Surrogate-model predictions

Compound; Theory; Work of separation [J/m²]
P42/mnm MnF2(110) on Pn-3m Ag2O(110); ML-r2SCAN+rVV10; 0.7